ML-r2SCAN with hybrid band edges gives amorphous Be0.6La0.4O1.03N0.11 on Ge (remark: a learned potential made the glass; this method failed a lab check) an electron barrier of 2.79 eV. ML-r2SCAN with hybrid band edges gives amorphous In2O3 on a GaP substrate (remark: a learned potential made the glass; this method failed a lab check) an electron barrier of -1.77 eV. ML-r2SCAN with hybrid band edges gives amorphous La0.9Ho0.1O1.5 on a 4H-SiC substrate (remark: a learned potential made the glass; this method failed a lab check; 4f levels left out) an electron barrier of 0.02 eV. ML-r2SCAN with hybrid band edges gives amorphous Hf0.6Al0.4O1.8 on a ML MoSe2 substrate (remark: a learned potential made the glass; this method failed a lab check) an electron barrier of 1.95 eV. ML-r2SCAN with hybrid band edges predicts that amorphous SiN0.8O0.8 on a ML MoS2 substrate (remark: a learned potential made the glass; this method failed a lab check) has an electron barrier of 2.47 eV. ML-r2SCAN with hybrid band edges predicts that amorphous Mg0.9Ga0.1O1.1 on a 4H-SiC substrate (remark: a learned potential made the glass; this method failed a lab check) has an electron barrier of -0.29 eV. ML-r2SCAN with hybrid band edges predicts that amorphous Nd0.8Hf0.2O1.6 on a 4H-SiC substrate (remark: a learned potential made the glass; this method failed a lab check; 4f levels left out) has an electron barrier of 0.02 eV. ML-r2SCAN with hybrid band edges gives amorphous Si0.8Ge0.2O1.71N0.19 on a SiGe substrate (remark: a learned potential made the glass; this method failed a lab check) an electron barrier of 2.69 eV. ML-r2SCAN with hybrid band edges gives amorphous Ga1O1.29N0.14 on SiGe3 (remark: a learned potential made the glass; this method failed a lab check) an electron barrier of -0.08 eV. ML-r2SCAN with hybrid band edges predicts that amorphous Ti0.8Al0.2O1.9 on a Si substrate (remark: a learned potential made the glass; this method failed a lab check) has an electron barrier of 0.17 eV. ML-r2SCAN with hybrid band edges predicts that amorphous Si0.6Mg0.4O1.16N0.29 on a 4H-SiC substrate (remark: a learned potential made the glass; this method failed a lab check) has an electron barrier of 1.79 eV. ML-r2SCAN with hybrid band edges gives amorphous Ho0.7Sc0.3O1.5 on a ML MoTe2 substrate (remark: a learned potential made the glass; this method failed a lab check; 4f levels left out) an electron barrier of 2.76 eV. ML-r2SCAN with hybrid band edges predicts that amorphous Y0.8Zr0.2O0.97P0.42 on a GaN substrate (remark: a learned potential made the glass; this method failed a lab check) has an electron barrier of 0.99 eV. ML-r2SCAN with hybrid band edges gives amorphous Sm0.5Ti0.5O1.07N0.46 on In2AsP (remark: a learned potential made the glass; this method failed a lab check; 4f levels left out) an electron barrier of 1.89 eV. ML-r2SCAN with hybrid band edges gives amorphous B2Ti2O7 on an AlGaAs2 substrate (remark: a learned potential made the glass; this method failed a lab check) an electron barrier of 0.33 eV. ML-r2SCAN with hybrid band edges predicts that amorphous In0.6Hf0.4O1.46N0.16 on a 4H-SiC substrate (remark: a learned potential made the glass; this method failed a lab check) has an electron barrier of -1.45 eV. ML-r2SCAN with hybrid band edges gives amorphous B0.7Ga0.3O1.5 on a GaN substrate (remark: a learned potential made the glass; this method failed a lab check) an electron barrier of 2.97 eV. ML-r2SCAN with hybrid band edges gives amorphous Si0.7Tm0.3O1.85 on a GaN substrate (remark: a learned potential made the glass; this method failed a lab check; 4f levels left out) an electron barrier of 3.31 eV. ML-r2SCAN with hybrid band edges, after melting in r2SCAN predicts that amorphous Ge0.6Sc0.4O1.8 on an InGaAs2 substrate (remark: this method failed a lab check) has an electron barrier of 2.13 eV. ML-r2SCAN with hybrid band edges predicts that amorphous Te0.9Tb0.1O1.95 on a Ge substrate (remark: a learned potential made the glass; this method failed a lab check; 4f levels left out) has an electron barrier of 1.44 eV. ML-r2SCAN with hybrid band edges gives amorphous Sc0.8Ga0.2O1.5 on a GaN substrate (remark: a learned potential made the glass; this method failed a lab check) an electron barrier of 1.60 eV. ML-r2SCAN with hybrid band edges gives amorphous Ti0.9Sr0.1O1.9 on a ML WSe2 substrate (remark: a learned potential made the glass; this method failed a lab check) an electron barrier of 0.01 eV. ML-r2SCAN with hybrid band edges gives amorphous P2O5 on a Si3Ge substrate (remark: a learned potential made the glass; this method failed a lab check) an electron barrier of 3.97 eV. ML-r2SCAN with hybrid band edges predicts that amorphous As2O5 on a ML WS2 substrate (remark: a learned potential made the glass; this method failed a lab check) has an electron barrier of 0.04 eV.